| Formula | Symmetry | Functional | Rigidity modulus [GPa] |
|---|---|---|---|
| CaW₂B₆ | Immm | ML-PBEsol | 162 |
| Ba₄Cu₉Pb₂O₁₅ | P1 | ML-r2SCAN+U | 31.0 |
| ZrGe₂BiRh₂Au | P1 | ML-r2SCAN+rVV10 | 45.7 |
| Na2La2TiV3O12 | R32 | ML-r2SCAN | 99 |
| Rh₄SiB | C2/c | ML-r2SCAN | 69 |
| Fe2O(TeO4)2·6H2O | P-1 | ML-r2SCAN+U | 26.5 |
| La₂Hf₃O₉ | Pnma | ML-r2SCAN+rVV10 | 91 |
| Ca₂Rh₄ZnGa₃ | P-4m2 | ML-r2SCAN | 31.4 |
| Ba₃In₂Bi₃Sb₁₃ | P2 | ML-r2SCAN+rVV10 | 16.3 |
| Pt₇SnP₂ | I4/mmm | ML-r2SCAN | 47.3 |
| ScAu4ZnGa2 | P4/mmm | ML-r2SCAN | 16.7 |
| NaCd2ScHf2S8 | P2221 | ML-r2SCAN+rVV10 | 23.3 |